## tetragonal SmBi2 [P-4m2]
ML-r2SCAN+rVV10 results
spectral reflectance R(λ) at 633 nm: 46 %

## RuMoGaSn [F-43m]
ML-r2SCAN meta-GGA results
RMS Fermi velocity: 4.4 ×10⁵ m/s

## monoclinic Ba4CuAl [C2/c]
ML-r2SCAN meta-GGA results
spin polarisation at the Fermi level: 2 %

## cubic CsK3GdSbTe6 [I-43m]
ML-r2SCAN and r2SCAN+rVV10 results
lattice contribution to the static dielectric constant: 5

## tetragonal Ti3ZnGa2 [P4/mmm]
ML-r2SCAN meta-GGA results
transverse elastic wave velocity v_t: 3.5 km/s

## rhombohedral Ba2Pt6AlAs [R-3m]
ML-r2SCAN meta-GGA results
visible light transmittance of a 10 nm film: 27 %

## rhombohedral La4YMg2 [R-3m]
ML-r2SCAN meta-GGA results
solar absorptance of an opaque sample: 34 %

## rhombohedral MgTlZn7Si7Sb7As8 [R3m], temperature: 300 K
ML-r2SCAN+rVV10 results
median mean free path of heat carriers: 33 nm

## orthorhombic Hf3Sc6V6N4O9 [Immm]
ML-r2SCAN meta-GGA results
smallest principal Drude plasma energy ħω_p: 0.8 eV

## tetragonal CdPt4S5 [I-4m2], temperature: 300 K
ML-r2SCAN+rVV10 results
lattice component of thermal diffusivity: 11 mm²/s

## orthorhombic Na5SbS4 [Immm]
ML-r2SCAN shifted to the HSE06 gap results
real refractive index (589 nm): 2.5

## monoclinic RaGaTeO5 [C2/c]
ML-r2SCAN meta-GGA results
interband part of Im ε(ω) at a photon energy of 0.5 eV: 1.9

## rhombohedral Li7Hf6F31 [R-3]
ML-r2SCAN meta-GGA results
C12: 42 GPa

## trigonal EuGeTeO6(0001) surface [P312]
ML-r2SCAN meta-GGA results
mean of the two principal surface stresses (tension positive): -0.6 N/m

## orthorhombic La2AuSi [Amm2]
ML-r2SCAN meta-GGA results
imaginary part of the dielectric constant at a wavelength of 633 nm: 18

## hexagonal Pt2InAs [P-6m2]
ML-r2SCAN+rVV10 results
interband part of Im ε(ω) at a photon energy of 1.25 eV: 20